Within ML-r²SCAN with HSE06 band edges, iron replacing titanium in RbTiSbO$_{4}$ in P2$_{1}$/m (growth conditions giving the lowest defect formation energy) (remark: further charges may be stable) is found to have a defect formation enthalpy with the Fermi energy at midgap of 0.57 eV.

a Pm$\bar{3}$m SrMg(110)/C2/m CuAl(001) junction was studied in ML-r²SCAN+rVV10 (remark: this method failed a lab check), where its ideal work of separation (W$_{sep}$) equals 2.14 J/m2.